Surrogate-model predictions (not first-principles results):

Task: estimate the ML-r2SCAN+rVV10 result for I41/amd Sn(100) on Pmc21 AlGaN2(010) [wurtzite (10-10)], fit 2 (remark: this method failed a lab check).
Answer: work of interfacial separation 1.38 J/m²

Task: estimate the ML-r²SCAN result for K3Ba2Pa3P4N6 (P2/c).
Answer: electron band mass 3.1 m_0

Q: What does ML-r2SCAN+rVV10 give for LiIn2AlSb2S2 (P-42_1m)?
A: The shear modulus is 20.3 GPa.

Q: What does ML-r²SCAN give for Mg14HfSb (Amm2)?
A: The K_0 is 43.6 GPa.